Values estimated by a neural network for real and hypothetical materials (not calculations).

[ML-r2SCAN+rVV10] TiAl (101)/PbWO4 (001) stack (remark: this method failed a lab check): separation work = 1.49 J/m²
[ML-r2SCAN+rVV10] Cu3Au (111)/TiAl-terminated Ti3AlN (111) stack (remark: this method failed a lab check): separation work = 3.86 J/m²
[ML-r2SCAN+rVV10] Pb (001)/LiF (001) stack (remark: this method failed a lab check): separation work = 0.23 J/m²
[ML-r2SCAN+rVV10] Os (0001)/AlF3 (11−20) stack (remark: this method failed a lab check): separation work = 0.35 J/m²
[ML-r2SCAN+rVV10] Au(111) on Zr-ended CaZrO3(010) (orthorhombic perovskite structure) (remark: this method failed a lab check): separation work = 0.96 J/m²
[ML-r2SCAN+rVV10] RuAl (110)/N-terminated Ta2N (11−21) stack (remark: this method failed a lab check): separation work = 3.17 J/m²
[ML-r2SCAN+rVV10] Zn(0001) on W-ended W2B(001) (CuAl2 structure) (remark: this method failed a lab check): separation work = 3.31 J/m²
[ML-r2SCAN+rVV10] Cu (001)/YTaO4 (−111) stack (remark: this method failed a lab check): separation work = 0.90 J/m²